{"formula": "TeS2", "sg": "Fd-3m", "xc": "ML-DFT (r2SCAN)", "predicted bandgap [eV]": 0.9}
{"formula": "In0.25Ga0.75As0.5625P0.4375/InGaAs (81.25% In) heterojunction on InP(001)", "xc": "ML-HSE06 with spin–orbit coupling", "remark": "this method failed a lab check", "barrier height for electrons going from the first layer to the second layer [eV]": -0.4}
{"formula": "Mn2Ba2OTe2F2", "sg": "I4/mmm", "xc": "ML-hybrid DFT (HSE06)", "high-frequency dielectric constant ε∞": 5.3}
{"formula": "Y4Al2Se9", "sg": "P21/c", "case": "neutral Y vacancy, Y-rich", "xc": "ML-DFT (r2SCAN)", "E_f [eV]": 7.4}
{"formula": "Ag4AuZn3", "sg": "Pmm2", "case": "(010) surface", "xc": "ML-DFT (r2SCAN)", "work function φ [eV]": 4.4}
{"formula": "RhAcH6", "sg": "R-3m", "xc": "ML-r²SCAN and r²SCAN+rVV10", "static relative permittivity": 15}
{"formula": "(0001) InBa3N3 surface", "sg": "P6_3/m", "xc": "ML-DFT (r2SCAN)", "r2SCAN Ead(NH2) [eV]": -0.2}
{"formula": "AlNa3P3O9N", "sg": "P2_13", "case": "F substituting for O (FO)", "xc": "ML-hybrid DFT (HSE06)", "remark": "further charges may be stable", "E(0/-) - E_VBM [eV]": 4.4}
{"formula": "Cr2LaSi2", "sg": "I4/mmm", "xc": "ML-DFT (r2SCAN)", "modulus of elasticity in shear [GPa]": 62}
{"formula": "Ta(110) on BaF2(110) (fluorite structure)", "xc": "ML-r²SCAN+rVV10 with HSE06 band edges", "n-type Schottky barrier height [eV]": 2.3}
{"formula": "β-Al1.25In0.5Ga0.25O3/β-(Al0.75Ga0.25)2O3 heterojunction on β-Al0.5Ga1.5O3(−201)", "xc": "an ML model of a dielectric-dependent hybrid with spin–orbit coupling", "remark": "this method failed a lab check", "barrier height for holes going from the first layer to the second layer [eV]": 0.6}
{"formula": "(101) DyTb2Rb3Te6 surface", "sg": "C2/m", "xc": "ML-r²SCAN+rVV10", "remark": "4f levels left out", "ionization potential (IP) [eV]": 4.5}